About these data: all values are estimated by a machine-learned model of the named method and are neither calculated nor measured. Some random noise has been added.

Next is the As_Si substitutional defect at the plane of contact between Nb3Rh and Si(110) (remark: an idealized interface), where estimated r2SCAN puts the minimum segregation energy (interface minus semiconductor interior, at the most favourable site) at -0.5 eV.
The estimated r2SCAN functional places the dopant segregation energy for the Os/SiGe(001) interface with an extra Nb atom between lattice sites (remark: an idealized interface) at -2.2 eV.
Within estimated r2SCAN, the interfacial dopant segregation energy for the Mn_i defect placed at the IrSi-on-Si(110) interface (remark: an idealized interface) comes to -2.11 eV.
Estimated best-site segregation energy for an interface between Hf2Si and Ge(001) containing one P atom in place of a host Ge atom (remark: an idealized interface) (estimated r2SCAN): about -2.0 eV.
The predicted segregation energy (minimum dopant energy over interface sites minus its energy within the semiconductor) for one Al atom in place of a host Ge atom at the boundary between Ge(111) and a film of Nb (remark: an idealized interface), using estimated r2SCAN, is -1.2 eV.
Within estimated r2SCAN, the minimum segregation energy (interface minus semiconductor interior, at the most favourable site) for the Na (bcc)/Si(001) interface with the Al_Si substitutional defect (remark: an idealized interface) comes to about -0.89 eV.
Modelling Mg on a host lattice site located at the Si(001)/amorphous Y0.8Sr0.2O1.4 boundary (remark: an idealized interface; a learned potential made the glass) with estimated r2SCAN, one finds that the segregation energy (minimum dopant energy over interface sites minus its energy within the semiconductor) is -1.27 eV.
